Within ML-r2SCAN with HSE06's shift, Al-Ge-Zr-O glass (cation ratio Al:Ge:Zr = 48:37:15) (remark: a learned potential made the glass; this method failed a lab check) is found to have an estimated Tauc gap of 5.04 eV. Within ML-r2SCAN with HSE06's shift, Pb-Zr-Si-O glass (cation ratio Pb:Zr:Si = 42:37:21) (remark: a learned potential made the glass; this method failed a lab check) is found to have an estimated Tauc gap of 3.65 eV.